Provenance: each value below was estimated by a machine-learned model emulating the named method, and none was calculated or measured. Some random noise has been added.

Checked the ML-HSE06 binding energy (cost of moving the two defects far apart, all species neutral) for SiGe (F-43m) with one C atom in place of a host Si atom sitting right next to a vacancy on the Si sublattice and got 0.2 eV.
Entry for a defect pair in SiGe (F-43m) with one Bi atom in place of a host Si atom next to F occupying one Ge site: ML-HSE06 neutral binding energy (referenced to the two isolated neutral defects, positive if pairing is favoured) = 1.6 eV.
According to ML-HSE06, the interstitial trapping energy for a dopant-vacancy complex of composition P2V in germanium with interstitial Cr attached (remark: all defects neutral) equals 3.6 eV.
The entry for a defect pair in SiGe, ordered as zinc blende (the real alloy is random) with interstitial Ni next to Mg substituting for Si records the ML-HSE06 pair binding energy (neutral charge states, negative if unbound) as 1.63 eV.
For reference, the ML-HSE06 neutral-pair binding energy for a vacancy on the Si sublattice immediately neighbouring one Ba atom in place of a host Ge atom in SiGe (F-43m) is 2.99 eV.
With ML-HSE06, the incremental interstitial binding energy for Ge containing Ta at an interstitial site attached to a vacancy with two C on neighbouring lattice sites (remark: all defects neutral) is 5.8 eV.
If you need the neutral binding energy (referenced to the two isolated neutral defects, positive if pairing is favoured) for a single Ge vacancy with interstitial Al as its nearest neighbour in SiGe (F-43m), ML-HSE06 gives 4.5 eV.
ML-HSE06 predicts the pair binding energy for a defect pair in germanium with C at a site normally held by Ge next to the Pd_i defect (remark: all defects neutral) to be about 0.55 eV.
Estimated pairwise binding energy for the nearest-neighbour configuration of Na at a site normally held by Si and interstitial S in SiGe (F-43m) (remark: all defects neutral) (ML-HSE06): 2.8 eV.
Our ML-HSE06 estimate of the binding energy (drop in energy from two distant neutral defects to one neutral pair) for the defect formed when a vacant lattice site captures an interstitial Pt atom in Ge is about 3.7 eV.
Next is the Sn3TeV cluster in germanium, where ML-HSE06 puts the total binding energy (energy released on assembling the neutral cluster from isolated neutral defects) at 3.9 eV.
In the ML-HSE06 description of Al at an interstitial site paired with one C atom in place of a host Ge atom at nearest-neighbour distance in Ge, the defect binding energy (pair and separate parts all uncharged, positive means bound) is 0.94 eV.
According to ML-HSE06, the total complex binding energy (summed formation energies of the neutral constituents minus that of the neutral cluster) for the Zn2B2V cluster in germanium equals 1.49 eV.
Going by ML-HSE06, the binding energy (energy released when two neutral defects form a neutral pair) for In substituting for Si and an extra Ag atom between lattice sites in adjacent positions in the SiGe (F-43m) lattice should be 1.43 eV.
